Crystal; Symmetry; Method; Resistivity at 300 K [μΩ cm]
Zn₂MnTi₃Zr₆; P4₂/mmc; ML-DFT-r2SCAN; 125
In₄NiY; Cmcm; ML-DFT-r2SCAN; 20.4
RhYCa₂; Amm2; ML-DFT-r2SCAN; 33.2
Zn₂YLaSb₄; P-1; ML-PBEsol + spin-orbit coupling; 43.1
PbNa₅Ba₅; P-6m2; ML-DFT-r2SCAN; 68
Mo₃Ti₅; Pmm2; ML-PBEsol + spin-orbit coupling; 73
K2Li2Lu15; P1; ML-DFT-r2SCAN; 138
Mo₂Te₃; Cmcm; ML-DFT-r2SCAN; 188
Nb2RuIr5; Pbam; ML-DFT-r2SCAN; 13.5
Hf2InN; P63/mmc; ML-PBEsol + spin-orbit coupling; 23.9
V₂MgSe₄; Fd-3m; ML-DFT-PBEsol; 132
Ba₇Ge₆; Pnma; ML-DFT-r2SCAN; 305